{"formula": "Bi(0001)–ML phosphorene interface", "xc": "ML-r²SCAN+rVV10", "unrelaxed work of separation [J/m²]": 0.36}
{"formula": "LaZn2Sb2", "sg": "Cmcm", "xc": "ML-DFT-r2SCAN", "plasma frequency [eV]": 4.23}
{"formula": "SiTi2Ir3(0001)", "sg": "P-3m1, trigonal", "xc": "ML-DFT-r2SCAN", "surface energy [J/m2]": 1.50}
{"formula": "a-In0.1As0.38Se0.21S0.31", "xc": "ML-r²SCAN+rVV10", "remark": "a learned potential made the glass", "formation energy [eV/atom]": -0.16}
{"formula": "Sr2Zr3O8", "sg": "C2/m", "case": "Ni on Zr's site", "xc": "ML-DD-RSH-CAM", "remark": "further charges may be stable", "transition level above valence band (+1/0) [eV]": 1.49}
{"formula": "NiZr3S6", "sg": "P-31c, trigonal", "case": "Ni/Zr site exchange, charge: 0", "xc": "ML-DFT-r2SCAN", "energy to exchange two nearby atoms [eV]": 1.80}
{"formula": "La0.5Bi0.5ScO3/PbSnO3 heterostructure, strained to Ca0.5Pb0.5HfO3 (001)", "xc": "an ML model of a dielectric-dependent hybrid with spin–orbit coupling", "remark": "this method failed a lab check", "electron barrier from the first layer into the second [eV]": -0.93}
{"formula": "La2Si7Al", "sg": "C2/m", "xc": "ML-DFT-r2SCAN", "shear modulus [GPa]": 41.7}